Provenance: each value below was estimated by a machine-learned model emulating the named method, and none was calculated or measured. Some random noise has been added.

In the ML-estimated r2SCAN+rVV10 description of Pd(001) in contact with PtCoO₂(01-12) across an interface containing 5.8 atoms/nm² of chlorine (remark: this method has passed no lab check, and failed one on pairs that react), the interfacial work of separation is about 0.8 J/m^2.
This section concerns Nb(110) on NaCl(110) with zirconium at an areal density of 4.6 nm^-2 between them (remark: this method failed a lab check: a work of adhesion's change between two substrates), whose work of separation (relaxed, with the impurity staying on whichever surface gives the lower energy) in ML-estimated r2SCAN+rVV10 is 0.8 J/m^2.
Entry for NiAl(110) deposited over fluorine at an areal density of 12.0 nm^-2 on HfN(001) (remark: this method has passed no lab check, and failed one on pairs that react): ML-estimated r2SCAN+rVV10 work of adhesion (energy per area to part the interface into relaxed surfaces, leaving the impurity where the energy is lower) = about 1.0 J/m^2.
For the interface between Pb(111) and MgO(110) containing 8.7 atoms/nm² of carbon (remark: not checked against measurements), the ML-estimated r²SCAN impurity-modified work of separation is 0.7 J/m^2.
Result for LiTaO₃(10-10) coated with Au(111), with magnesium at a dose of 6.4e14 cm^-2 at the boundary (remark: not checked against measurements), ML-estimated r²SCAN level, relaxed separation work: 1.11 J/m^2.
